Estimates from a network trained on simulations for materials that may not exist (not first-principles results).

| crystal | space group | method | least unscreened plasma energy over polarisations [eV] |
|---|---|---|---|
| Nd3Ag2N4 | Immm | ML-r²SCAN | 1.19 |
| LaRh2P | C2/c | ML-r2SCAN+rVV10 | 2.24 |
| Rh2MoIn | P4/mmm | ML-r²SCAN | 5.34 |
| A15 Ti3Pd | - | ML-r²SCAN | 2.66 |
| BaPtGa4 | Pmma | ML-r²SCAN | 3.47 |
| YMg2SnN | P4/mmm | ML-r²SCAN | 1.28 |
| MgRu2Si | Cmcm | ML-r²SCAN | 2.76 |
| HfTa2Si4 | I4/mmm | ML-r²SCAN | 3.17 |
| MgHf2Zr3 | P4/mmm | ML-r²SCAN | 2.61 |
| Zr5Ru4Ge | P4/mmm | ML-r²SCAN | 2.41 |
| Y4C2ScTe | P-6m2 | ML-r²SCAN | 0.63 |
| HfMn4Pd2O | I4mm | ML-r²SCAN | 1.65 |
| Ca2HfCu3As4 | P-4m2 | ML-r²SCAN | 0.74 |
| BaRhAgP2 | P4/nmm | ML-r2SCAN+rVV10 | 2.18 |
| KSr2As | R-3m | ML-r2SCAN+rVV10 | 1.46 |
| Ca2ZnSc4Sb3 | P-4m2 | ML-r²SCAN | 1.02 |
| FeCo8Sn7Pd8Au8 | Cm | ML-r²SCAN | 3.43 |
| Sr2Au3As2 | C2/m | ML-r²SCAN | 1.59 |
| Sc2InN | R-3m | ML-r²SCAN | 2.95 |
| Sr2ScNi3As4 | Pm | ML-r²SCAN | 1.27 |
| Ba4Sr2Bi3Sb9Pd12 | Pmm2 | ML-r²SCAN | 1.79 |
| TaNi5IrPt8W | C2/m | ML-r²SCAN | 2.71 |
| Zr2VRe5Si2 | P4/mbm | ML-r²SCAN | 2.03 |
| La12Sc8SiAu3 | P4mm | ML-r²SCAN | 1.29 |
| Mg3Pd4Al | I4/mmm | ML-r²SCAN | 6.81 |
| Sc2MoPd3 | P63/mmc | ML-r²SCAN | 2.87 |
| Sc3Ti11Cd4N12 | P3m1 | ML-r²SCAN | 1.23 |
| Ba2YMg3Al2Ag6 | Pmc21 | ML-r²SCAN | 2.49 |
| La3ScP5 | P63/mcm | ML-r²SCAN | 1.60 |
| YMn2GeSi | I4mm | ML-r²SCAN | 2.26 |
| LaNi6SnSbAs | P4/nmm | ML-r²SCAN | 2.74 |
| ThAsTe | P4/nmm | ML-r2SCAN+rVV10 | 0.84 |